# Approximate values from a learned model

We ran ML-r²SCAN+rVV10 on Na3Br2Cl (space group Immm) and found that its effective mass (holes) is 2.03 m_e.
When InScMnTe3 (space group Cmcm) is calculated with ML-r²SCAN+rVV10, the effective mass (holes) is 0.50 m_e.
We ran ML-r2SCAN on ZnAl5Gd2La3O16 (space group P6_3mc) and found that its effective mass (holes) is 3.4 m_e.
When GeMgPa2O8 (space group Cmmm) is calculated with ML-r2SCAN, the effective mass (holes) is 1.74 m_e.
When K5Br4F (space group I4/mmm) is calculated with ML-r²SCAN+rVV10, the effective mass (holes) is 3.4 m_e.
When NiLu7FrI24 (space group P-1) is calculated with ML-r²SCAN+U+rVV10, the effective mass (holes) is 2.31 m_e.
We ran ML-r2SCAN on SrInAlS4 (space group Cmcm) and found that its effective mass (holes) is 1.22 m_e.
We ran ML-r²SCAN+rVV10 on ZrGaAuO4 (space group C2/c) and found that its effective mass (holes) is 1.04 m_e.
We ran ML-r2SCAN on GaY2LaO6 (space group Cmc2_1) and found that its effective mass (holes) is 2.60 m_e.
When UBa4S6 (space group R-3c) is calculated with ML-r²SCAN+rVV10, the effective mass (holes) is 12.5 m_e.
When MgNa2SiTe4 (space group I-42m) is calculated with ML-r²SCAN+rVV10, the effective mass (holes) is 0.73 m_e.
We ran ML-r²SCAN+U on Mn(NO3)2 (space group Pa-3) and found that its effective mass (holes) is 7.0 m_e.
We ran ML-r²SCAN+rVV10 on Zn4CrON4 (space group I-4) and found that its effective mass (holes) is 1.42 m_e.
When Sr4AgP3 (space group P63/mmc) is calculated with ML-r2SCAN, the effective mass (holes) is 0.53 m_e.
We ran ML-r2SCAN on TiBa3SiO7 (space group P2_1/m) and found that its effective mass (holes) is 5.9 m_e.
When ZrInAsS6 (space group P4_2nm) is calculated with ML-r²SCAN+U, the effective mass (holes) is 1.01 m_e.
When Cr2ZrCa3AsO12 (space group P-1) is calculated with ML-r²SCAN+U, the effective mass (holes) is 6.4 m_e.
We ran ML-r²SCAN+U on lanthanum stannate (space group P-1) and found that its effective mass (holes) is 7.3 m_e.
When C7H12N2O2 (space group P-1) is calculated with ML-r²SCAN+rVV10, the effective mass (holes) is 8.3 m_e.
When Ca4Ba2Ge3P6 (space group C2/c) is calculated with ML-HSE06 with spin-orbit coupling where it matters, averaged at 300 K, over all directions, the avg. m_h* at the HSE06 level is 0.77 m_e.
When Hg7SrSe8 (space group Cm) is calculated with ML-r2SCAN, the effective mass (holes) is 0.89 m_e.
When EuGeF6 (space group R-3) is calculated with ML-r2SCAN, the effective mass (holes) is 45 m_e.
We ran ML-r²SCAN+rVV10 on MgBi2Se4 (space group R-3m) and found that its effective mass (holes) is 0.58 m_e.
We ran ML-r2SCAN on AlSrB3O7 (space group Cmme) and found that its effective mass (holes) is 2.38 m_e.
When La4Cs3Fr3I18 (space group P3m1) is calculated with ML-r²SCAN+rVV10, the effective mass (holes) is 3.05 m_e.
We ran ML-r²SCAN+U on Bi2NiF8 (space group R-3c) and found that its effective mass (holes) is 5.5 m_e.
We ran ML-r²SCAN+rVV10 on C8H5AgS5 (space group P2_1) and found that its effective mass (holes) is 4.3 m_e.
When BaIrF6 (space group C2/m) is calculated with ML-r²SCAN+rVV10, the effective mass (holes) is 15.2 m_e.
We ran ML-HSE06 with spin-orbit coupling where it matters, averaged at 300 K, over all directions on Ge2ON2 (space group Pmma) and found that its avg. m_h* at the HSE06 level is 1.44 m_e.
We ran ML-r2SCAN on ordered Cd0.4Zn0.6Se (space group I-4m2) and found that its effective mass (holes) is 0.73 m_e.
We ran ML-r2SCAN on AgBaLiH4 (space group P3m1) and found that its effective mass (holes) is 0.93 m_e.
We ran ML-r²SCAN+U on RuFeLa2O8 (space group P1) and found that its effective mass (holes) is 8.3 m_e.